ML-HSE06 with spin–orbit coupling gives the Zn0.8125Mg0.1875S0.0625Se0.9375/InP heterojunction (substrate: Ge(001)) (remark: this method failed a lab check) a VBM of the first layer relative to the second layer of -0.7 eV.